Machine-learning estimates, not calculations

Zn(0001) on MoO2(−101) (tugarinovite structure) | ML-predicted r2SCAN+rVV10 (remark: this method has passed no lab check, and failed one on pairs that react) | ideal work of separation 0.8 J/m2
TaN(11-20) [P-62m] covered by LaMg(110) | ML-predicted r2SCAN+rVV10 | ideal work of separation 3.1 J/m2
Sr-terminated orthorhombic perovskite-structured SrZrO3(010) covered by TiAl(101) | ML-predicted r2SCAN+rVV10 (remark: this method failed a lab check: a work of adhesion's change between two substrates) | ideal work of separation 1.1 J/m2
SrRuO3(010) covered by Hf5Al3N(10-10) | ML-predicted r2SCAN+rVV10 | ideal work of separation 4.4 J/m2
Ti2N(110) covered by Co2Si(101) | ML-predicted r2SCAN+rVV10 | ideal work of separation 5.2 J/m2
TiO2-terminated cubic perovskite-structured SrTiO3(001) covered by Zn(0001) | ML-predicted r2SCAN+rVV10 (remark: this method failed a lab check: a work of adhesion's change between two substrates) | ideal work of separation 0.7 J/m2
zircon-structured YVO4(100) covered by CuZn(110) | ML-predicted r2SCAN+rVV10 (remark: this method failed a lab check: a work of adhesion's change between two substrates) | ideal work of separation 0.6 J/m2
YPt3(110) covered by Co2FeAl(110) | ML-predicted r2SCAN+rVV10 | ideal work of separation 4.6 J/m2
Cu3Au(111) covered by ZrRh3(100) | ML-predicted r2SCAN+rVV10 | ideal work of separation 3.6 J/m2
GeSe(001) covered by Nb3Au(110) | ML-predicted r2SCAN+rVV10 (remark: this method failed a lab check: work of separation) | ideal work of separation 3.1 J/m2
Bi(01-12) covered by SrNbO3(100) | ML-predicted r2SCAN+rVV10 | ideal work of separation 1.3 J/m2
LiPb(10-11) covered by fcc Co(111) | ML-predicted r2SCAN+rVV10 | ideal work of separation 2.1 J/m2
Cu3Sn(100) covered by PtSn2(111) | ML-predicted r2SCAN+rVV10 | ideal work of separation 1.4 J/m2
Ir4Si5(001) covered by Fe(110) | ML-predicted r2SCAN+rVV10 | ideal work of separation 3.9 J/m2
P6/mmm YGa2(11-20) on Cmcm HfGe2(021) | ML-predicted r2SCAN+rVV10 | ideal work of separation 2.1 J/m2
R-3m SrSn2As2(0001) on P63mc CdSe(0001)B | ML-predicted r2SCAN+rVV10 (remark: this method failed a lab check: work of separation) | ideal work of separation 0.6 J/m2
AlB2-type YSi2(11-20) covered by TiAl(110) | ML-predicted r2SCAN+rVV10 | ideal work of separation 2.4 J/m2
NiS(10-11) covered by ZrTe3(001) | ML-predicted r2SCAN+rVV10 | ideal work of separation 0.4 J/m2
Co3O4(100) covered by tetragonal ZrO2(001) | ML-predicted r2SCAN+rVV10 | ideal work of separation 2.4 J/m2
Cu(111) on BaSO4(100) (baryte structure) | ML-predicted r2SCAN+rVV10 (remark: this method failed a lab check: a work of adhesion's change between two substrates) | ideal work of separation 0.5 J/m2
AlN(0001)A covered by tetragonal ZrO2(101) | ML-predicted r2SCAN+rVV10 | ideal work of separation 2.9 J/m2
Na2S(111) covered by Bi2Te3(0001) | ML-predicted r2SCAN+rVV10 | ideal work of separation 0.3 J/m2
InP(111)B covered by GaSb(111)A | ML-predicted r2SCAN+rVV10 | ideal work of separation 2 J/m2
MgAl2O4(100) covered by CuBr(110) | ML-predicted r2SCAN+rVV10 | ideal work of separation 0.6 J/m2